(010)-oriented K2Rb4Si2O7 surface (space group Cc, No. 9), from the bulk band edges by ML-HSE06 → ionization potential 3.69 eV
ZnGeAs2(110) (I-42d) with a LiO(0001) (P6_3/mmc) overlayer by ML-r2SCAN+rVV10 (remark: this method failed a lab check) → W_sep 0.43 J/m2
YCuSiSe3 (space group Pmmm, No. 47) by ML-r²SCAN → effective mass of holes 0.74 m_e
Mg2Ga3S2O5 (space group P21) by ML-r2SCAN+rVV10 → bulk elastic modulus 81 GPa
Sc2Mg6N (space group P-31m, No. 162) by ML-r²SCAN → E_f -0.42 eV per atom
Zr13Sc3C4N3 (space group Pmmn, No. 59) by ML-r²SCAN → electron-phonon resistivity at 300 K 112 μΩ cm
CaZrO3/Ba0.5Ca0.5HfO3 heterostructure, pseudomorphic on Ba0.5Ca0.5HfO3(001) by an ML model of a dielectric-dependent hybrid+SOC (remark: this method failed a lab check) → band offset CBM(Ba0.5Ca0.5HfO3) − CBM(CaZrO3) -0.08 eV
AlAs0.75P0.25/In0.3125Ga0.6875As on GaAs(001) by ML-HSE06+SOC (remark: this method failed a lab check) → band offset VBM(AlAs0.75P0.25) − VBM(In0.3125Ga0.6875As) -0.79 eV
(10-14)-oriented Pb2TeS surface (space group R-3m, No. 166) by ML-r2SCAN+rVV10 → ionization potential 4.64 eV
BaPr2ZnS5 (space group I4/mcm, No. 140) by ML-HSE06 → optical dielectric constant 6.16
amorphous Ge–Te–Se–S (21 at.% Ge, 40 at.% Te, 8 at.% Se and 31 at.% S) by ML-r2SCAN with HSE06's shift (remark: a learned potential made the glass; this method failed a lab check) → estimated band gap energy by the Tauc method 0.99 eV
Ge4Se9 (space group Pca2_1, No. 29), Br-for-Se substitution (Br(Se)) by ML-r2SCAN+rVV10 with HSE06 band edges (remark: further charges may be stable) → (0/-) level relative to the valence band maximum 1.27 eV
BaNbTeAsO9 (space group Amm2, No. 38) by ML-HSE06 → optical dielectric constant 3.65
NaAgPAs (space group Pna2_1, No. 33), temperature: 300 by ML-r²SCAN → isotropic average of the lattice thermal conductivity tensor at 300 K without isotopic disorder (phonon Boltzmann equation, r2SCAN meta-GGA) 0.93 W m⁻¹ K⁻¹
Sc2OsAl3 (space group P63/mmc), (11-20) surface by ML-PBEsol → WF 3.93 eV
LiNpF6 (space group Fm-3m, No. 225) by ML-r²SCAN → E_f -3.54 eV per atom
(001)-oriented K3Sc7Zr3Se15 surface (space group Cm, No. 8) by ML-PBEsol → surface formation energy 0.31 J/m2
SiOS (space group P-3m1, No. 164) by ML-r²SCAN → electronic contribution to the dielectric constant from r2SCAN 3.21
Ti3Au4 (space group C2/m), (31-1) surface by an ML model of the study of adsorption in HSE06+D4 (starting from r2SCAN's structures) → O adsorption energy (HSE06+D4) -2.23 eV
stack of two SiNb2S6 monolayers by ML-r2SCAN+rVV10 (remark: this method failed a lab check) → work of separation W_sep 0.313 J/m2
(111)-oriented SrGdMg2 surface (space group Fm-3m, No. 225) by ML-r2SCAN+rVV10 → WF 2.80 eV
Pt4Zn3Ga (space group I4/mmm) by ML-r²SCAN → estimated band-gap energy 0.00 eV
BeTe(110) (F-43m) with a RuO2(100) (P4_2/mnm) overlayer by ML-r2SCAN+rVV10 (remark: this method failed a lab check) → W_sep 1.63 J/m2
(010)-oriented CsK2Ga3As7 surface (space group P2/c, No. 13), from the bulk band edges by ML-HSE06 → ionization potential 3.41 eV
Hg0.125Mg0.875Te/Cd0.75Mg0.25Te heterostructure, pseudomorphic on In0.875Ga0.125Sb(001) by ML-HSE06+SOC (remark: this method failed a lab check) → band offset VBM(Hg0.125Mg0.875Te) − VBM(Cd0.75Mg0.25Te) -0.34 eV
LaAgPu2O6 (space group P1, No. 1) by ML-r²SCAN → electronic contribution to the dielectric constant from r2SCAN 5.47
(001)-oriented Sc4In2O surface (space group Pmm2, No. 25) by ML-RPBE → ΔE_N (RPBE) -1.39 eV
FeAg2 (space group P6/mmm, No. 191), Ag_Fe + Fe_Ag antisite pair, charge: 0 by ML-r²SCAN → swap energy ΔE_swap for two nearby atoms 0.01 eV
amorphous Ti-Si-Y-O-N (cation ratio Ti:Si:Y = 52:43:5, N/(N+O) = 0.19) by ML-r²SCAN (remark: a learned potential made the glass) → formation energy -2.60 eV per atom
Ti3Pt5 on InAs(001) by ML-r²SCAN → areal energy density of the interface 0.94 J/m2
CaCu4Ga8 (space group I4/mmm, No. 139) by ML-r²SCAN → ω_p 5.49 eV
Mg0.375Zn0.625O/Al0.125Ga0.875N heterostructure, pseudomorphic on In0.0625Al0.9375N(0001) by ML-HSE06+SOC (remark: this method failed a lab check) → band offset CBM(Al0.125Ga0.875N) − CBM(Mg0.375Zn0.625O) 0.01 eV